Surrogate-model predictions

ML-predicted HSE06 run on wurtzite AlN, Mn on Al's site next to W on Al's site finished: neutral-state association energy = 2.45 eV